Machine-learning estimates, not calculations

[estimated r²SCAN+rVV10] TaSe3(10-2)/MnPd(110) junction: W_sep = 1.39 J/m2
[estimated r²SCAN+rVV10] RbTbSe2(0001)/SrF2(111) junction: W_sep = 0.18 J/m2
[estimated r²SCAN+rVV10] NaScO2(10-14)/CuInO2(01-12) junction: W_sep = 1.35 J/m2
[estimated r²SCAN+rVV10] Ba2ZnBi2(011)/KNdS2(0001) junction: W_sep = 0.42 J/m2
[estimated r²SCAN+rVV10] Ti3Al(10-10)/BaGeO3(001) junction (remark: this method failed a lab check: work of separation): W_sep = 2.1 J/m2
[estimated r²SCAN+rVV10] Ru4Si3(001)/GeAsSe(001) junction (remark: this method failed a lab check: work of separation): W_sep = 1.04 J/m2
[estimated r²SCAN+rVV10] ScAlN2(010) [wurtzite (10-10)]/K2PtS2(001) junction: W_sep = 0.59 J/m2
[estimated r²SCAN+rVV10] P63/mmc MnSb(10-10) on P63/mmc Ru(0001): W_sep = 2.91 J/m2
[estimated r²SCAN+rVV10] Ti2AlC(0001)/HoS(100) junction: W_sep = 2.32 J/m2
[estimated r²SCAN+rVV10] FeAl3Si2(100)/TiSb2(110) junction: W_sep = 2.18 J/m2
[estimated r²SCAN+rVV10] Ti2AlN(0001)/RbI(110) junction (remark: this method failed a lab check: work of separation): W_sep = 0.55 J/m2
[estimated r²SCAN+rVV10] Sr(0001)/V2AlC(0001) junction: W_sep = 1.99 J/m2